Estimated by a model fitted to DFT

Formula, Theory, Remark, Work of separation per unit area [J m⁻²]
cubic cobalt disilicide (111)/cubic YMg (100) interface, surrogate r2SCAN+rVV10, -, 3.34
cubic magnesium silicide (110)/rhombohedral RbLaO₂ (101̄4) interface, surrogate r2SCAN+rVV10, -, 0.77
titanium disilicide (001) (Cmcm)/tetragonal molybdenum monoboride (001) interface, surrogate r2SCAN+rVV10, -, 3.43
Cmcm ScSi(010) on P6422 TaSi2(0001), surrogate r2SCAN+rVV10, -, 3.2
R-3m PtTe(0001) on C2/m Lu2Si2O7(110), surrogate r2SCAN+rVV10, this method failed a lab check: work of separation, 0.47
tetragonal Ba₂Nb₅O₉ (001)/tetragonal praseodymium oxychloride (001) interface, surrogate r2SCAN+rVV10, this method failed a lab check: work of separation, 0.76
Im-3m Li(111) on Fm-3m RbH(110), surrogate r2SCAN+rVV10, this method failed a lab check: work of separation, 0.61
δ-TaNi₃ (001)/chalcopyrite magnesium germanium phosphide (110) interface, surrogate r2SCAN+rVV10, this method failed a lab check: work of separation, 2.91